# Values estimated by a neural network for materials that may not exist (not first-principles results)

amorphous Sr$_{0.35}$Sc$_{0.34}$Si$_{0.31}$O$_{0.79}$N$_{0.46}$ by ML-DFT (r2SCAN) (remark: a learned potential made the glass) → formation energy -2.55 eV atom⁻¹
Pd (palladium) (P6$_3$/mmc, hexagonal), isolated Nb solute atom by ML-DFT (r2SCAN) → impurity solution energy relative to its pure element -2.45 eV
BaCr$_2$(SeO$_3$)$_4$ (P$\bar{1}$, triclinic) by ML-r²SCAN+U → incompressibility 54 GPa
La$_2$Pd$_2$SiAs (P$\bar{6}$m2, hexagonal) by ML-DFT (r2SCAN) → formation enthalpy -1.19 eV atom⁻¹